Approximate values from a learned model.

Task: estimate the ML-r²SCAN+U result for S and Nd on each other's sites in Nd4FeOS6 (P63mc) (charge: 0).
Answer: energy to exchange two nearby atoms 4.2 eV

Q: What does ML-r2SCAN meta-GGA give for Be and C on each other's sites in HfBe2C2 (P-3m1) (charge: 0)?
A: The energy to exchange two nearby atoms is 6.2 eV.